Neural-network predictions for known or invented materials:

Calculations on P2Co5Rh (Amm2) with ML-r2SCAN yield an enthalpy of formation of -0.27 eV per atom.
With ML-r2SCAN, we obtain for Ba3LaAl4 (P4/mmm, tetragonal) an enthalpy of formation of -0.21 eV per atom.
With ML-r2SCAN+rVV10, we obtain for CaAu6Sb2 (P3m1, trigonal) an enthalpy of formation of -0.23 eV per atom.
With ML-HSE06, we obtain for RhBO3 (C2/m, monoclinic) an enthalpy of formation of -1.61 eV per atom.
With ML-r2SCAN, we obtain for Mg6SiGe2Ru3Pt7 (P3m1) an enthalpy of formation of -0.65 eV per atom.
Calculations on Na5TlBrCl5 (P-3m1, trigonal) with ML-HSE06 yield an enthalpy of formation of -1.78 eV per atom.
With ML-r2SCAN+rVV10, we obtain for Sc2ZrSe3 (P-3m1, trigonal) an enthalpy of formation of -1.69 eV per atom.
Calculations on LaAlWO6 (P312) with ML-r2SCAN yield an enthalpy of formation of -3.08 eV per atom.
With ML-r2SCAN, we obtain for GdCu2Al2 (I4/mmm, tetragonal) an enthalpy of formation of -0.42 eV per atom.
With ML-r2SCAN, we obtain for K3V2AsO8 (P1, triclinic) an enthalpy of formation of -2.27 eV per atom.
Calculations on Ba2MnTaS6 (Fm-3m) with ML-vdW-DF-cx yield an enthalpy of formation of -1.44 eV per atom.
Calculations on CoTaGeIr (P-6m2, hexagonal) with ML-r2SCAN yield an enthalpy of formation of -0.33 eV per atom.